Properties predicted by machine learning for materials that may not exist

Calculations on Si₃₂.₄Ti₂.₉Al₁.₅O₄₃.₆N₁₉.₆ glass with ML-r2SCAN (remark: a learned potential made the glass) yield an estimated bandgap with tail states of 2.13 eV. With ML-HSE06, we obtain for Y7TiGeW7O32 [P1] a clamped-ion dielectric permittivity ε(∞) of 4.67.